These calculated values have been blurred a little, so none is exact

approximate HSE06 gives the N-on-O substitution immediately neighbouring substitutional Sn on the Hf site in monoclinic HfO2 a ε(+1/-1) above the valence band maximum of 1.28 eV.